Surrogate-model predictions

- tetragonal rutile O2Sn, complex of a potassium interstitial defect and a substitutional tellurium impurity at the oxygen site (K_i–Te_O): surrogate HSE06 (remark: shallow levels aren't counted) (+3/+1) charge transition level above the VBM 0.9 eV
- wurtzite AlN (P63mc), complex of a missing aluminum atom and a substitutional niobium impurity at the aluminum site (v_Al–Nb_Al): estimated HSE06 (remark: shallow levels aren't counted) (0/−1) charge transition level below the CBM 3.62 eV